Neural-network predictions for real and hypothetical materials (not simulated directly).

Q: What does ML-r²SCAN give for amorphous Al76Y17Si7 oxide (remark: a learned potential made the glass)?
A: The per-atom formation energy is -3.23 eV atom⁻¹.

Q: What does ML-r²SCAN give for the (11-20) surface of Li53N18H in P3m1?
A: The E_surf is 0.83 J m-2.